Within ML-r2SCAN+rVV10, bilayer TiTeSe (remark: this method failed a lab check) is found to have a work of adhesion of 0.33 J/m².

the Cd0.5625Hg0.4375Te/Hg0.3125Cd0.6875Se0.125Te0.875 heterojunction on a (001) CdTe substrate was studied in ML-HSE06 with spin–orbit coupling (remark: this method failed a lab check), where its E_v(Hg0.4375Cd0.5625Te) - E_v(Hg0.3125Cd0.6875Se0.125Te0.875) equals 0.1 eV.